CsNaSiS3(-112) in P-1, No. 2; ML-r2SCAN+rVV10; ionization potential: 4.80 eV
GaSi4SbO12(310) in Fdd2, No. 43; ML-r²SCAN; ionization potential: 7.19 eV
TlGaI4(100) in I-4, No. 82; ML-r²SCAN; ionization potential: 6.80 eV
MnCr2O4 in Imma, (110) surface; ML-r2SCAN+U; ionization potential: 4.48 eV
V4WSO16(110) in Cmc2_1, No. 36; ML-r2SCAN+D4; ionization potential: 8.43 eV
SrBe2N2 in I4/mcm, (001) surface; ML-r²SCAN; ionization potential: 1.39 eV
Sc3Ga3Te2O13(111) in I4_1/amd, No. 141; ML-r²SCAN; ionization potential: 6.16 eV
Sr2Cd(BO3)2(100) in Ccce, No. 68; ML-r²SCAN; ionization potential: 5.60 eV
CdZn2BeTe4(101) in I-4, No. 82; ML-r2SCAN+rVV10; ionization potential: 5.47 eV
POF3 in Pa-3, (210) surface; ML-r²SCAN; ionization potential: 9.52 eV
CaTe(010) in Cmc2_1, No. 36; ML-r²SCAN; ionization potential: 5.18 eV
MgAlPS in R3m, (11-20) surface; ML-r2SCAN+rVV10; ionization potential: 5.94 eV
Mg3Ge2V2O12(110) in P2_13, No. 198; ML-r2SCAN+U; ionization potential: 7.42 eV
LiIn2BSb2Te2 in P4/nmm, (001) surface; ML-r2SCAN+rVV10; ionization potential: 4.26 eV
PrSi2P6(100) in Cmc2_1, No. 36; ML-r2SCAN+rVV10 (remark: 4f levels left out); ionization potential: 4.99 eV
ordered Mg0.25Cd0.75Al2SnN4(111) in P1, No. 1; ML-r2SCAN+rVV10; ionization potential: 5.07 eV